Estimated by a model fitted to DFT

Crystal, Space group, Case, Functional, Result
TiO2, -, "Br_int with charge +3, anatase", ML-predicted HSE06, hopping barrier for long-range diffusion 1.32 eV
YOF, R-3m, "As migration by the interstitial mechanism, rhombohedral, charge -1", estimated r2SCAN, hopping barrier for long-range diffusion 1.15 eV
wurtzite GaN, -, "K_Ga–V_Ga pair, q = -5", surrogate r2SCAN, activation energy for migration 2.47 eV
quartz-type GeO2, -, Br(O) diffusing via V(O) in charge state +1, ML-predicted r2SCAN, diffusion barrier 3.37 eV
InP, F-43m, "vacancy-assisted Ba on In sites (with V_In) in the -4 charge state, zinc-blende", estimated r2SCAN, rate-limiting migration barrier 2.2 eV
Al2O3, C2/m, "interstitial W in the +1 charge state, θ-phase", ML-predicted HSE06, migration enthalpy 0.91 eV
C, -, "As_i(+1), diamond-cubic", estimated r2SCAN, migration barrier 4.59 eV
In2O3, -, "W in interstitial configuration, q = +1, bixbyite", ML-predicted HSE06, hopping barrier for long-range diffusion 1.52 eV
Ge, -, "Ge-site I with an adjacent Ge vacancy [+1], diamond-cubic", ML-predicted r2SCAN, long-range migration barrier 1.46 eV
Sc2O3, Ia-3, "migration of interstitial Mn, bixbyite, charge 0", surrogate r2SCAN, kinetic barrier to long-range diffusion 0.72 eV
La2O3, -, "I_O with a neighbouring V_O with charge +1, hexagonal", estimated HSE06, activation energy for migration 3.03 eV
Si2N2O, -, "Pd(i)(+2), orthorhombic", estimated HSE06, migration enthalpy 0.59 eV
SiC, -, "Co interstitial in charge state +2, 3C", ML-estimated r2SCAN, hopping barrier for long-range diffusion 2.52 eV
zinc-blende ZnTe, -, +1 state of interstitially diffusing Ga, estimated r2SCAN, diffusion barrier 0.99 eV
HfO2, Pca21, "N migration by the vacancy mechanism, polar orthorhombic, on O's site, paired with a vacancy of O, charge +3", surrogate HSE06, rate-limiting migration barrier 1.25 eV
CoSi2, Fm-3m, "vacancy-mediated Se diffusion, fluorite-type, on Co's site, paired with a vacancy of Co", ML-r2SCAN, hopping barrier for long-range diffusion 2.98 eV
AlN, -, "interstitial Re atom, q = +1, wurtzite", surrogate r2SCAN, migration barrier 2.47 eV
SiO2, P3221, "Ag interstitial in charge state +2, α-quartz", surrogate r2SCAN, hopping barrier for long-range diffusion 0.2 eV
CdTe, -, "Ta_i [+2], zinc-blende", ML-r2SCAN, migration energy 1.24 eV
YF3, -, "Br interstitial, q = +1, orthorhombic", estimated r2SCAN, hopping barrier for long-range diffusion 0.92 eV
GaP, F-43m, "-1 state of Sb atom at an interstitial site, zinc-blende", ML-predicted r2SCAN, long-range migration barrier 0.88 eV
SnO2 (tin(IV) oxide), "P42/mnm, tetragonal", "interstitial vanadium diffusion, rutile, q = +2", surrogate HSE06, migration barrier 1.01 eV
BeO, P63mc, "migration of interstitial Pt, wurtzite, charge 0", ML-predicted r2SCAN, long-range migration barrier 1.01 eV
Ag, -, "vacancy-assisted As on Ag sites (with V_Ag), fcc", ML-estimated r2SCAN, hopping barrier for long-range diffusion 0.67 eV
rock-salt MgO, -, diffusing Sn interstitials with charge 0, ML-r2SCAN, diffusion barrier 0.69 eV
GaSb, F-43m, "lanthanum hopping via vacancies, zinc-blende, on Ga's site, paired with a vacancy of Ga, charge +3", ML-predicted HSE06, migration barrier 2.16 eV
ZnSe, -, "Ta substituting Zn and migrating via a Zn vacancy carrying total charge -2, zinc-blende", ML-estimated r2SCAN, migration barrier 1.71 eV
tetragonal ZrO2, -, +3 state of the Co interstitial, ML-estimated r2SCAN, migration barrier 2.48 eV
zinc-blende GaAs, -, +3 state of interstitial Br, estimated HSE06, energy barrier for diffusion (excluding formation) 1.61 eV
Cu2O, -, "Ta_i^+4, cuprite", ML-HSE06, kinetic barrier to long-range diffusion 1.05 eV
Si3N4, P63/m, "Mn atom at an interstitial site in charge state +1, β-phase", estimated r2SCAN, long-range migration barrier 0.2 eV
SnO, P4/nmm, "vanadium migration by the interstitial mechanism, tetragonal, charge +5", estimated HSE06, migration barrier 1.08 eV